# Estimates from a network trained on simulations (not simulated directly)

At the ML-r2SCAN+rVV10 with HSE06 band edges level, the Ga(010)–fluorite-type CaF2(110) interface shows an electron injection barrier of 4.18 eV.
According to ML-r2SCAN+rVV10 with HSE06 band edges, the CuZn(110)–rhombohedral perovskite-type LaAlO3(10−10) interface has an electron injection barrier of 1.87 eV.
According to ML-r2SCAN+rVV10 with HSE06 band edges, the Tl(0001)–La-ended X1 oxyorthosilicate-type La2SiO5(010) interface has an electron injection barrier of 2.23 eV.
At the ML-r2SCAN+rVV10 with HSE06 band edges level, the Be(0001)–ilmenite-type MgTiO3(10−14) interface shows an electron injection barrier of 1.05 eV.